Rough figures, taken from calculations and perturbed at random

approximate HSE06 predicts that P on Si's site next to interstitial O in 4H-SiC (space group P63mc) has a transition level (+/-) above E_v of 2.68 eV.
approximate HSE06 predicts that a defect pair of a titanium substitutional on zirconium and a lanthanum substitutional on zirconium (Ti_Zr–La_Zr) in monoclinic ZrO₂ (space group #14) has an association energy (La_Zr⁻ + Ti_Zr⁰ → (La_Zr–Ti_Zr)⁻, energy cost of separating the pair) of 0.16 eV.